amorphous B57Al31Mg12 oxide was studied in ML-r2SCAN+rVV10 (remark: a learned potential made the glass), where its ΔE_f equals -2.79 eV/atom.

Within ML-r2SCAN+rVV10, amorphous tellurium tin oxide (Sn/(Te+Sn) = 0.43) (remark: a learned potential made the glass) is found to have a ΔE_f of -1.39 eV/atom.

Within ML-r2SCAN+rVV10, amorphous Si-Al-Y-O-N (cation ratio Si:Al:Y = 66:17:17, N/(N+O) = 0.5) (remark: a learned potential made the glass) is found to have a ΔE_f of -2.16 eV/atom.

Within ML-r2SCAN+rVV10, amorphous Si38Zn27Ca19P16 oxide (remark: a learned potential made the glass) is found to have a ΔE_f of -2.69 eV/atom.

Within ML-r2SCAN+rVV10, amorphous Si85Sr15 oxynitride with 70% N (remark: a learned potential made the glass) is found to have a ΔE_f of -1.67 eV/atom.

amorphous W63Hf24Co8Ti5 was studied in ML-r²SCAN (remark: a learned potential made the glass), where its ΔE_f equals 0.25 eV/atom.

Within ML-r2SCAN+rVV10, amorphous Si-B-Al-O-N (cation ratio Si:B:Al = 67:29:4, N/(N+O) = 0.46) (remark: a learned potential made the glass) is found to have a ΔE_f of -1.91 eV/atom.

amorphous Nb0.6Ta0.3Sr0.1Ox was studied in ML-r2SCAN+rVV10 (remark: a learned potential made the glass), where its ΔE_f equals -2.96 eV/atom.

amorphous Ge43Mg29Zn28 oxide was studied in ML-r2SCAN+rVV10 (remark: a learned potential made the glass), where its ΔE_f equals -2.03 eV/atom.

amorphous Ti62Zr32Ba6 oxide was studied in ML-r2SCAN+rVV10 (remark: a learned potential made the glass), where its ΔE_f equals -3.45 eV/atom.

amorphous In67Ge33 oxide was studied in ML-r2SCAN+rVV10 (remark: a learned potential made the glass), where its ΔE_f equals -1.78 eV/atom.

amorphous Si-La-Al-O-N (cation ratio Si:La:Al = 55:32:13, N/(N+O) = 0.37) was studied in ML-r2SCAN+rVV10 (remark: a learned potential made the glass), where its ΔE_f equals -2.55 eV/atom.

Within ML-r2SCAN+rVV10, amorphous Al–Te (13 at.% Al and 87 at.% Te) (remark: a learned potential made the glass) is found to have a ΔE_f of -0.03 eV/atom.

amorphous Si-La-O-N (cation ratio Si:La = 79:21, N/(N+O) = 0.08) was studied in ML-r2SCAN+rVV10 (remark: a learned potential made the glass), where its ΔE_f equals -2.97 eV/atom.

amorphous Mg0.65Nb0.2Ge0.15Ox was studied in ML-r2SCAN+rVV10 (remark: a learned potential made the glass), where its ΔE_f equals -2.74 eV/atom.

amorphous silicon tellurium oxide (Te/(Si+Te) = 0.3) was studied in ML-r2SCAN+rVV10 (remark: a learned potential made the glass), where its ΔE_f equals -2.38 eV/atom.

amorphous SiKOx (Si:K = 82:18) was studied in ML-r2SCAN+rVV10 (remark: a learned potential made the glass), where its ΔE_f equals -2.91 eV/atom.

Within ML-r2SCAN+rVV10, amorphous Ge–Te–Se (23 at.% Ge, 71 at.% Te and 6 at.% Se) (remark: a learned potential made the glass) is found to have a ΔE_f of 0.06 eV/atom.

amorphous Ir81Bi19 oxide was studied in ML-r2SCAN+rVV10 (remark: a learned potential made the glass), where its ΔE_f equals -1.20 eV/atom.

amorphous Ni35B54Fe11 was studied in ML-r²SCAN (remark: a learned potential made the glass), where its ΔE_f equals -0.05 eV/atom.

Within ML-r2SCAN+rVV10, amorphous Ge0.65Al0.14Ti0.14Zr0.07Ox (remark: a learned potential made the glass) is found to have a ΔE_f of -2.24 eV/atom.

amorphous Hf-Zr-O-N (cation ratio Hf:Zr = 90:10, N/(N+O) = 0.15) was studied in ML-r2SCAN+rVV10 (remark: a learned potential made the glass), where its ΔE_f equals -3.41 eV/atom.

Within ML-r2SCAN+rVV10, amorphous TaSiZrOx (Ta:Si:Zr = 80:12:8) (remark: a learned potential made the glass) is found to have a ΔE_f of -3.06 eV/atom.

Within ML-r2SCAN+rVV10, amorphous Nb0.52W0.35Si0.13Ox (remark: a learned potential made the glass) is found to have a ΔE_f of -2.56 eV/atom.

amorphous Si62K30B8 oxide was studied in ML-r2SCAN+rVV10 (remark: a learned potential made the glass), where its ΔE_f equals -2.80 eV/atom.

amorphous Al-Hf-O-N (cation ratio Al:Hf = 73:27, N/(N+O) = 0.44) was studied in ML-r2SCAN+rVV10 (remark: a learned potential made the glass), where its ΔE_f equals -2.46 eV/atom.

amorphous Ti0.44Nb0.29Si0.19Hf0.08Ox was studied in ML-r2SCAN+rVV10 (remark: a learned potential made the glass), where its ΔE_f equals -3.12 eV/atom.

W–Fe–Ta–B glass (39 at.% W, 29 at.% Fe, 10 at.% Ta and 22 at.% B) was studied in ML-r²SCAN (remark: a learned potential made the glass), where its ΔE_f equals 0.12 eV/atom.

Within ML-r2SCAN+rVV10, amorphous Al-Si-O-N (cation ratio Al:Si = 63:37, N/(N+O) = 0.26) (remark: a learned potential made the glass) is found to have a ΔE_f of -2.57 eV/atom.

amorphous Ba0.56Bi0.44Ox was studied in ML-r2SCAN+rVV10 (remark: a learned potential made the glass), where its ΔE_f equals -2.13 eV/atom.

Ba–Ta–Co glass (63 at.% Ba, 19 at.% Ta and 18 at.% Co) was studied in ML-r²SCAN (remark: a learned potential made the glass), where its ΔE_f equals 0.07 eV/atom.

Within ML-r2SCAN+rVV10, amorphous Si0.3Sn0.29Ga0.26Ge0.15Ox (remark: a learned potential made the glass) is found to have a ΔE_f of -2.12 eV/atom.